Output of a DFT surrogate for real and hypothetical materials (not simulated directly).

When Pb3GeBr8 (R-3m) is calculated with ML-r²SCAN+rVV10, the average electron effective mass is 0.5 m₀.